However they are worded, all statements below give machine-learned estimates of the named method's results, not calculations or measurements. Some random noise has been added.

Note that the ML-HSE06 pair binding energy (neutral charge states, negative if unbound) for C occupying one O site directly beside an interstitial Zr atom in monoclinic ZrO2 is 5.57 eV.
For the amorphous Sc0.9Al0.1O1.5/Si(001) interface with an interstitial Nb atom (remark: an idealized interface; a learned potential made the glass), the segregation energy (final minus initial energy as the dopant leaves the semiconductor interior for the best interface site) at the ML-r2SCAN level of theory is about -0.27 eV.
For the pair stabilization energy (energy saved by combining two neutral defects into a neutral complex) of the C_Si substitutional defect paired with Mg occupying one Ge site at nearest-neighbour distance in SiGe, ordered as zinc blende (the real alloy is random), ML-HSE06 yields about 1.4 eV.
The ML-HSE06 result for the pair binding energy (energy of the isolated neutral defects minus that of the neutral pair) of the first-neighbour pair formed by Pt at a site normally held by Si and the N_Ge substitutional defect in SiGe, ordered as zinc blende (the real alloy is random) is about 1.91 eV.
For a system consisting of the nearest-neighbour configuration of the Ru_i defect and an interstitial O atom in Ge (Fd-3m), the ML-HSE06 binding energy (separated minus paired, all defects neutral) is about 0.4 eV.
For a system consisting of a cluster of one S and three C substituted next to a vacancy in silicon, the ML-HSE06 total binding energy (energy released on assembling the neutral cluster from isolated neutral defects) is 4.36 eV.
If you need the pair binding strength (energy by which the neutral pair lies below its separate neutral constituents) for Sn on the Si sublattice with Zn substituting for Si as its nearest neighbour in SiGe, ordered as zinc blende (the real alloy is random), ML-HSE06 gives about 0.1 eV.
For the defect binding energy (pair and separate parts all uncharged, positive means bound) of the nearest-neighbour pair of As substituting for O and one In atom in place of a host Si atom in zircon, ZrSiO4, ML-HSE06 yields 2.6 eV.
The ML-HSE06 total binding energy (neutral cluster relative to all its separate neutral parts, positive if bound) for the vacancy-centred In3PV cluster in Ge (Fd-3m) is 4.17 eV.
If you need the neutral-state binding energy for a single Pd interstitial paired with interstitial vanadium at nearest-neighbour distance in cubic BN, ML-HSE06 gives 3.6 eV.
ML-r2SCAN puts the segregation energy (minimum dopant energy over interface sites minus its energy within the semiconductor) for a single Ru interstitial placed at the Lu-on-Si(110) interface (remark: an idealized interface) at -3.51 eV.
The ML-HSE06 defect-pair binding energy (all species neutral, positive for attraction) for the 1NN complex of an added B atom on top of the layer with F at a site normally held by Mo in monolayer MoTe2 is about 2.13 eV.
Checked the ML-r2SCAN work of separation (relaxed separated slabs minus the joined interface, per unit area, with the impurity on its preferred side) for the interface between Sn(100) and ZnO(10-10) (wurtzite structure) containing C at a dose of 3.4e14 cm^-2 (remark: not checked against measurements) and got 0.6 J/m2.
For the 1NN complex of a substitutional Pd atom with Br substituting for Si in silicon, the pair binding energy (energy of the isolated neutral defects minus that of the neutral pair) expected from ML-HSE06 is about 2.2 eV.
Note that the ML-r2SCAN+rVV10 relaxed separation energy per unit area for TiN(001) on Si-ended A15-type V3Si(111) with an amount of Cl equivalent to 0.19 ML trapped beneath the film (remark: this method has passed no lab check, and failed one on pairs that react) is 0.5 J/m².
